Source of all values: a machine-learned model estimating the named method's output, not calculations or measurements. Some random noise has been added.

Estimated pair binding energy (> 0 is attractive) for neutral defects for the Br_N–Co_i center in wurtzite GaN (estimated hybrid DFT (HSE06)): about 0.1 eV.
Checked the estimated hybrid DFT (HSE06) binding energy E$_b$ for neutral pair from neutral constituents (isolated defects minus complex) for the Cl$_{F}$–Al$_{Ca}$ center in CaF$_2$ (No. 225) and got 0.99 eV.
In estimated hybrid DFT (HSE06), the binding energy (> 0 is attractive) for neutral defects associated with the Si_O-As_O complex in C-type Sc2O3 is 1.6 eV.
With the estimated hybrid DFT (HSE06) functional, the binding energy (positive if they attract) (between neutral defects) for Sc on Zn's site next to interstitial Pt in wurtzite ZnO (P63mc) works out to 1.3 eV.
If you need the binding energy (positive if they attract) (between neutral defects) for the Au-Te pair (Au_i–Te_O) in beta-Ga2O3 (No. 12), estimated hybrid DFT (HSE06) gives -0.48 eV.
If estimated hybrid DFT (HSE06) is used for the (Pd_Hf + Mg_Hf) complex in HZO (Pc, an ordered alloy), the resulting pairing energy (energy released on pairing) for neutral pair from neutral constituents is about 0.9 eV.
The estimated hybrid DFT (HSE06) result for the association energy (> 0 is attractive) for neutral pair from neutral constituents of Au on Zn's site next to Cd on Zn's site in ZnTe (F-43m) is 0.4 eV.
What does estimated hybrid DFT (HSE06) give for the association energy (neutral defects, energy released on pairing) of the Ta-Mo pair (Ta_i–Mo_B) in zinc-blende BAs? 2.3 eV.
The binding energy (positive if they attract) (between neutral defects) that estimated hybrid DFT (HSE06) assigns to a W–Au defect pair (W_Ti–Au_Sr) in tetragonal O3SrTi (I4/mcm) is about 1.3 eV.
Next is a Mo–Zr defect pair (Mo_i–Zr_i) in gallium monoarsenide, where estimated hybrid DFT (HSE06) puts the binding energy E_b for neutral pair from neutral constituents (> 0 is attractive) at 1.2 eV.
For Cl<sub>i</sub>-Cd<sub>Cu</sub> in cuprite Cu<sub>2</sub>O, the E<sub>bind</sub> (isolated defects minus complex) for neutral pair from neutral constituents at the estimated hybrid DFT (HSE06) level of theory is 2.3 eV.
For the (Ge_{Al}–Mn_{La}) defect complex in rhombohedral perovskite LaAlO3, estimated hybrid DFT (HSE06) gives the binding energy Eb for neutral defects (positive if bound) as 1.08 eV.
We report the estimated hybrid DFT (HSE06) binding energy (positive if they attract) (between neutral defects) for a Bi(As)-Va(As) pair in B3 AlAs as 1.0 eV.
The predicted binding energy of the complex (neutral defects, energy cost of separating the pair) for the tellurium–hafnium complex (TeO–HfN) in sinoite (disilicon dinitride oxide), using estimated hybrid DFT (HSE06), is 1.3 eV.
